Surrogate-model predictions for possibly hypothetical materials

## Ag(001) on TaC(110) (rock salt structure)
ML-r2SCAN+rVV10 results
remark: this method failed a lab check
work of adhesion (limited to the metal's work of cohesion): 2.5 J/m^2

## interface between Ba (110) and MgCO<sub>3</sub> (10−14) (calcite structure)
ML-r2SCAN+rVV10 results
remark: this method failed a lab check
work of adhesion (limited to the metal's work of cohesion): 0.5 J/m^2

## interface between Mo (110) and NbB (010) (CrB structure)
ML-r2SCAN+rVV10 results
remark: this method failed a lab check
work of adhesion (limited to the metal's work of cohesion): 4.9 J/m^2

## interface between Li (110) and YAlO<sub>3</sub> (100) (orthorhombic perovskite structure)
ML-r2SCAN+rVV10 results
remark: this method failed a lab check
work of adhesion (limited to the metal's work of cohesion): 1.1 J/m^2

## interface between Nb (110) and Si<sub>2</sub>N<sub>2</sub>O (110) (sinoite structure)
ML-r2SCAN+rVV10 results
remark: this method failed a lab check
work of adhesion (limited to the metal's work of cohesion): 2.5 J/m^2

## CoAl(110) on CaF2(110) (fluorite structure)
ML-r2SCAN+rVV10 results
remark: this method failed a lab check
work of adhesion (limited to the metal's work of cohesion): 0.6 J/m^2

## Sn(100) on OsB2(210) (ruthenium diboride structure)
ML-r2SCAN+rVV10 results
remark: this method failed a lab check
work of adhesion (limited to the metal's work of cohesion): 1.2 J/m^2

## interface between Pb (111) and YB<sub>2</sub> (10−11) (aluminium diboride structure)
ML-r2SCAN+rVV10 results
remark: this method failed a lab check
work of adhesion (limited to the metal's work of cohesion): 0.9 J/m^2

## interface between Pd (001) and Nb-terminated NbB<sub>2</sub> (0001) (aluminium diboride structure)
ML-r2SCAN+rVV10 results
remark: this method failed a lab check
work of adhesion (limited to the metal's work of cohesion): 4.2 J/m^2

## Mo(110) on B-ended AlB2(10−14) (aluminium diboride structure)
ML-r2SCAN+rVV10 results
remark: this method failed a lab check
work of adhesion (limited to the metal's work of cohesion): 4.3 J/m^2

## interface between Ca (001) and Sr-terminated SrHfO<sub>3</sub> (010) (orthorhombic perovskite structure)
ML-r2SCAN+rVV10 results
remark: this method failed a lab check
work of adhesion (limited to the metal's work of cohesion): 1.0 J/m^2

## Ni(111) on Co-ended CoSi(111) (FeSi structure)
ML-r2SCAN+rVV10 results
remark: this method failed a lab check
work of adhesion (limited to the metal's work of cohesion): 3.8 J/m^2

## interface between CuAu (101) and CaTiO<sub>3</sub> (001) (orthorhombic perovskite structure)
ML-r2SCAN+rVV10 results
remark: this method failed a lab check
work of adhesion (limited to the metal's work of cohesion): 0.9 J/m^2

## TiN(001) on HfSi(111) (FeB structure)
ML-r2SCAN+rVV10 results
remark: this method failed a lab check
work of adhesion (limited to the metal's work of cohesion): 2.0 J/m^2

## interface between Pd (001) and Na<sub>2</sub>O (111) (antifluorite structure)
ML-r2SCAN+rVV10 results
remark: this method failed a lab check
work of adhesion (limited to the metal's work of cohesion): 0.7 J/m^2

## Cu3Au(111) on TaN-ended Ta2N(11−21) (ε-Fe2N structure)
ML-r2SCAN+rVV10 results
remark: this method failed a lab check
work of adhesion (limited to the metal's work of cohesion): 3.2 J/m^2